Surrogate-model predictions

| crystal | method | remark | W_sep [J/m^2] |
|---|---|---|---|
| Cu3TaTe4(110) [P-43m] covered by PbZrO3(100) [Pbam] | ML-estimated r2SCAN+rVV10 | - | 0.5 |
| Sr2NI(0001) [R-3m] covered by Si(110) [Fd-3m] | ML-estimated r2SCAN+rVV10 | - | 0.5 |
| Pt3Sn(111) bonded to SrHfO3(001) (orthorhombic perovskite type) | ML-estimated r2SCAN+rVV10 | this method failed a lab check: a work of adhesion's change between two substrates | 1.2 |
| RbHgF3(110) [Pm-3m] covered by Co(0001) [P63/mmc] | ML-estimated r2SCAN+rVV10 | this method failed a lab check: work of separation | 1.6 |
| TiRu(100) [Pm-3m] covered by Co(0001) [P63/mmc] | ML-estimated r2SCAN+rVV10 | - | 4.8 |
| R-3c TeO3(0001) on Cmc21 Si2N2O(010) | ML-estimated r2SCAN+rVV10 | - | 3 |
| Pnma GeS(100) on Fm-3m Cs2SnCl6(111) | ML-estimated r2SCAN+rVV10 | - | 0.3 |
| LaSF(001) [P4/nmm] covered by Na(100) [Im-3m] | ML-estimated r2SCAN+rVV10 | this method failed a lab check: work of separation | 0.6 |
| Ag2SeO4(011) [Fddd] covered by BaBiO3(010) [C2/m] | ML-estimated r2SCAN+rVV10 | - | 1 |
| R-3c CaCO3(0001) on P63/mmc Na3P(10-10) | ML-estimated r2SCAN+rVV10 | - | 0.7 |
| SrF2(111) [Fm-3m] covered by SrIn2P2(0001) [P63/mmc] | ML-estimated r2SCAN+rVV10 | - | 0.4 |
| ScAl3N4(010) [Cm] [wurtzite (11-20)] covered by Rb2Se(111) [Fm-3m] | ML-estimated r2SCAN+rVV10 | - | 0.5 |
| Pm-3m Ti3InN(110) on Pm-3n W(110) | ML-estimated r2SCAN+rVV10 | - | 5.3 |
| Ta5B6(010) [Cmmm] covered by ScNi2(110) [Fd-3m] | ML-estimated r2SCAN+rVV10 | - | 5.5 |
| F-43m CdS(110) on R-3m NaInSe2(10-14) | ML-estimated r2SCAN+rVV10 | - | 0.6 |
| SiC(110) [F-43m] covered by Be(0001) [P63/mmc] | ML-estimated r2SCAN+rVV10 | this method failed a lab check: work of separation | 2.8 |
| Pd(100) [Fm-3m] covered by Hf3Si2(100) [P4/mbm] | ML-estimated r2SCAN+rVV10 | - | 5 |
| ZnSe(111)A [F-43m] covered by Rh(111) [Fm-3m] | ML-estimated r2SCAN+rVV10 | this method failed a lab check: work of separation | 1.6 |
| PtSb(10-10) [P63/mmc] covered by ZrGe(110) [Pnma] | ML-estimated r2SCAN+rVV10 | - | 1.9 |
| Cr3C2(001) [Pnma] covered by TaIr3(111) [Pm-3m] | ML-estimated r2SCAN+rVV10 | - | 5 |
| SmSI(0001) [R-3m] covered by Ni(100) [Fm-3m] | ML-estimated r2SCAN+rVV10 | this method failed a lab check: work of separation | 0.7 |
| Ti3AlN(100) [Pm-3m] covered by Ni3Se2(10-11) [R32] | ML-estimated r2SCAN+rVV10 | - | 2.6 |
| Pm-3m LaB6(111) on Pm-3m YbIn(111) | ML-estimated r2SCAN+rVV10 | - | 1.6 |
| Sr(111) bonded to Ti-terminated CaTiO3(010) (orthorhombic perovskite type) | ML-estimated r2SCAN+rVV10 | this method failed a lab check: a work of adhesion's change between two substrates | 1.9 |